Estimated by a model fitted to DFT

P6/mmm VB2(10-12) on P63/m Nb3Se4(10-10)
functional: ML-estimated r²SCAN+rVV10
work of separation: 2.12 J/m²

cubic SrHg(110) grown on fluorite-type NiSi<sub>2</sub>(111)
functional: ML-estimated r²SCAN+rVV10
work of separation: 1.89 J/m²

LiGaO<sub>2</sub>(010) (β-NaFeO2 type)/Pd(111) interface
functional: ML-estimated r²SCAN+rVV10
remark: this method failed a lab check: a work of adhesion's change between two substrates
work of separation: 1.41 J/m²

rhombohedral NiS(11-20) grown on tetragonal MoO<sub>2</sub>(101)
functional: ML-estimated r²SCAN+rVV10
work of separation: 1.11 J/m²

Fd-3m LaNi2(110) on R-3m RbHoO2(10-14)
functional: ML-estimated r²SCAN+rVV10
remark: this method failed a lab check: work of separation
work of separation: 1.29 J/m²

tetragonal Zr<sub>3</sub>Si(100) grown on cubic Rb<sub>3</sub>AuO(100)
functional: ML-estimated r²SCAN+rVV10
remark: this method failed a lab check: work of separation
work of separation: 1.87 J/m²

P63/mmc Re(0001) on P63/mmc Hf2S(0001)
functional: ML-estimated r²SCAN+rVV10
work of separation: 4.91 J/m²

F-43m ScPdSb(110) on R-3m KPrTe2(10-14)
functional: ML-estimated r²SCAN+rVV10
work of separation: 0.83 J/m²

hexagonal CuS(0001) grown on tetragonal CoSn<sub>2</sub>(100)
functional: ML-estimated r²SCAN+rVV10
work of separation: 1.38 J/m²

cubic LiCl(100) grown on tetragonal CaHI(001)
functional: ML-estimated r²SCAN+rVV10
work of separation: 0.19 J/m²

bcc Nb(100) grown on tetragonal LaCuOSe(102)
functional: ML-estimated r²SCAN+rVV10
remark: this method failed a lab check: work of separation
work of separation: 2.11 J/m²

monoclinic TaSe<sub>3</sub>(10-1) grown on bcc Cr(110)
functional: ML-estimated r²SCAN+rVV10
work of separation: 1.87 J/m²

I4/mmm NbGa3(101) on Pmmn Cu3Al(100)
functional: ML-estimated r²SCAN+rVV10
work of separation: 2.86 J/m²

B-terminated MgB<sub>2</sub>(10−14) (aluminium diboride type)/Ti(0001) interface
functional: ML-estimated r²SCAN+rVV10
remark: this method has passed no lab check, and failed one on pairs that react
work of separation: 3.57 J/m²

orthorhombic NiSi(001) grown on B2 VTc(110)
functional: ML-estimated r²SCAN+rVV10
work of separation: 4.22 J/m²

cubic InP(110) grown on tetragonal HgCdTe<sub>2</sub>(100) [zincblende (110)]
functional: ML-estimated r²SCAN+rVV10
work of separation: 0.53 J/m²

orthorhombic SrZrO<sub>3</sub>(001) grown on fluorite CaF<sub>2</sub>(111)
functional: ML-estimated r²SCAN+rVV10
work of separation: 1.14 J/m²

cubic Co<sub>2</sub>MnGa(100) grown on orthorhombic TlF(001)
functional: ML-estimated r²SCAN+rVV10
remark: this method failed a lab check: work of separation
work of separation: 1.04 J/m²

TiSi<sub>2</sub>(010) (Cmcm) grown on tetragonal Ta<sub>5</sub>Ge<sub>3</sub>(110)
functional: ML-estimated r²SCAN+rVV10
work of separation: 4.12 J/m²

tetragonal MnIr(112) grown on fcc Rh(110)
functional: ML-estimated r²SCAN+rVV10
work of separation: 5.68 J/m²

fluorite-type NiSi<sub>2</sub>(110) grown on cubic BP(110)
functional: ML-estimated r²SCAN+rVV10
remark: this method failed a lab check: work of separation
work of separation: 2.39 J/m²

Fm-3m NbC(100) on I4/mmm KrF2(112)
functional: ML-estimated r²SCAN+rVV10
remark: this method failed a lab check: work of separation
work of separation: 2.79 J/m²

rhombohedral KYS<sub>2</sub>(10-14) grown on tetragonal Ba<sub>3</sub>TiS<sub>5</sub>(001)
functional: ML-estimated r²SCAN+rVV10
work of separation: 0.72 J/m²

trigonal Sb<sub>2</sub>Te(0001) grown on cubic Nb<sub>3</sub>Ge(111)
functional: ML-estimated r²SCAN+rVV10
work of separation: 2.51 J/m²

R-3c InF3(01-12) on Fm-3m ThO2(110)
functional: ML-estimated r²SCAN+rVV10
work of separation: 0.85 J/m²

hexagonal NbSi<sub>2</sub>(0001) grown on tetragonal InGaAs<sub>2</sub>(001) [zincblende (100)]
functional: ML-estimated r²SCAN+rVV10
remark: this method failed a lab check: work of separation
work of separation: 1.67 J/m²

Pm-3m HoTl(110) on Cmcm CaAg(001)
functional: ML-estimated r²SCAN+rVV10
work of separation: 1.6 J/m²

monoclinic Ni<sub>3</sub>Sn<sub>4</sub>(001) grown on cubic SrPd<sub>2</sub>(100)
functional: ML-estimated r²SCAN+rVV10
work of separation: 2.46 J/m²

tetragonal Cr<sub>5</sub>B<sub>3</sub>(001) grown on tetragonal FePt(001)
functional: ML-estimated r²SCAN+rVV10
work of separation: 6.59 J/m²

orthorhombic Pd<sub>3</sub>Te<sub>2</sub>(010) grown on tetragonal BaTiO<sub>3</sub>(100)
functional: ML-estimated r²SCAN+rVV10
remark: this method failed a lab check: work of separation
work of separation: 1 J/m²

tetragonal K<sub>2</sub>HgO<sub>2</sub>(001) grown on olivine-type Ca<sub>2</sub>GeO<sub>4</sub>(010)
functional: ML-estimated r²SCAN+rVV10
work of separation: 0.84 J/m²

Sr-terminated SrSnO<sub>3</sub>(010) (orthorhombic perovskite type)/CuPd(110) interface
functional: ML-estimated r²SCAN+rVV10
remark: this method failed a lab check: a work of adhesion's change between two substrates
work of separation: 1 J/m²